Compound & Theory & Φ$_{Bn}$ [eV] \\
\hline
Ba (110)/K-terminated cubic perovskite-type KMgF$_{3}$ (001) stack & ML-r²SCAN+rVV10 with HSE06 band edges & 1.89 \\
Ag(001) on BeO(11−20) (wurtzite structure) & ML-r²SCAN+rVV10 with HSE06 band edges & 4.81 \\
In(101) on SnO2(110) (rutile structure) & ML-r²SCAN+rVV10 with HSE06 band edges & -0.49 \\
Ta (110)/fluorite-type CeO$_{2}$ (111) stack & ML-r²SCAN+rVV10 with HSE06 band edges & 0.65 \\
Sb(0001) on MgGa2O4(001) (spinel structure) & ML-r²SCAN+rVV10 with HSE06 band edges & 1.91 \\
Co (0001)/Ga$_{2}$O$_{3}$ (0001) (corundum type) stack & ML-r²SCAN+rVV10 with HSE06 band edges & 1.90 \\
Cu (111)/ZrO$_{2}$ ($\bar{1}$11) (baddeleyite type) stack & ML-r²SCAN+rVV10 with HSE06 band edges & 1.55 \\
La (001)/SiO$_{2}$ (111) (α-cristobalite type) stack & ML-r²SCAN+rVV10 with HSE06 band edges & 3.00 \\
Cu (111)/fluorite-type SrF$_{2}$ (111) stack & ML-r²SCAN+rVV10 with HSE06 band edges & 3.70 \\
CuZn (110)/rutile-type MgF$_{2}$ (101) stack & ML-r²SCAN+rVV10 with HSE06 band edges & 3.25 \\
Au (111)/rhombohedral trifluoride-type AlF$_{3}$ (01$\bar{1}$2) stack & ML-r²SCAN+rVV10 with HSE06 band edges & 2.30 \\
Pt (001)/γ-LiAlO2-type LiAlO$_{2}$ (100) stack & ML-r²SCAN+rVV10 with HSE06 band edges & 3.06 \\
Co(0001) on CaMoO4(001) (scheelite structure) & ML-r²SCAN+rVV10 with HSE06 band edges & 0.72 \\
Cu$_{3}$Au (111)/orthorhombic perovskite-type YAlO$_{3}$ (010) stack & ML-r²SCAN+rVV10 with HSE06 band edges & 4.21 \\
Cu (111)/litharge-type PbO (001) stack & ML-r²SCAN+rVV10 with HSE06 band edges & 0.68 \\
Sb (0001)/rhombohedral trifluoride-type AlF$_{3}$ (10$\bar{1}$0) stack & ML-r²SCAN+rVV10 with HSE06 band edges & 2.19 \\
Fe (110)/scheelite-type SrMoO$_{4}$ (001) stack & ML-r²SCAN+rVV10 with HSE06 band edges & 0.86 \\
V (110)/matlockite-type LaOBr (001) stack & ML-r²SCAN+rVV10 with HSE06 band edges & 1.18 \\
Cu (111)/orthorhombic perovskite-type LaScO$_{3}$ (001) stack & ML-r²SCAN+rVV10 with HSE06 band edges & 2.49 \\
Au (111)/rhombohedral perovskite-type LaAlO$_{3}$ (11$\bar{2}$0) stack & ML-r²SCAN+rVV10 with HSE06 band edges & 2.12 \\
Au(001) on Ta2O5(100) (B-type pentoxide structure) & ML-r²SCAN+rVV10 with HSE06 band edges & 0.77 \\
Re (0001)/HfO$_{2}$ (100) (polar orthorhombic hafnia type) stack & ML-r²SCAN+rVV10 with HSE06 band edges & 2.09 \\
Nb (110)/zabuyelite-type Li$_{2}$CO$_{3}$ (001) stack & ML-r²SCAN+rVV10 with HSE06 band edges & 2.72 \\
Ag (111)/zircon-type YPO$_{4}$ (100) stack & ML-r²SCAN+rVV10 with HSE06 band edges & 3.57 \\
NiAl (110)/wurtzite-type ZnO (10$\bar{1}$0) stack & ML-r²SCAN+rVV10 with HSE06 band edges & -0.05 \\
Pd (111)/Ca-terminated orthorhombic perovskite-type CaTiO$_{3}$ (010) stack & ML-r²SCAN+rVV10 with HSE06 band edges & 1.73 \\
Au (001)/La-terminated X1 oxyorthosilicate-type La$_{2}$SiO$_{5}$ (010) stack & ML-r²SCAN+rVV10 with HSE06 band edges & 3.25 \\
Ga (010)/rhombohedral perovskite-type LaAlO$_{3}$ (11$\bar{2}$0) stack & ML-r²SCAN+rVV10 with HSE06 band edges & 1.45 \\
Ta (110)/β-YF3-type YF$_{3}$ (010) stack & ML-r²SCAN+rVV10 with HSE06 band edges & 3.37 \\
TiAl (101)/rock salt-type NaF (001) stack & ML-r²SCAN+rVV10 with HSE06 band edges & 2.47 \\
Ir (001)/zircon-type YPO$_{4}$ (100) stack & ML-r²SCAN+rVV10 with HSE06 band edges & 4.26 \\
CoAl (110)/Ti-terminated tetragonal perovskite-type PbTiO$_{3}$ (100) stack & ML-r²SCAN+rVV10 with HSE06 band edges & 0.62 \\